Surrogate-model predictions

monoclinic ZrO₂, aluminum at the zirconium position complexed with a zirconium interstitial (Al(Zr)–Zrᵢ)
functional: ML-predicted HSE06
remark: shallow levels aren't counted
transition level below conduction band (+3/+2): 1.74 eV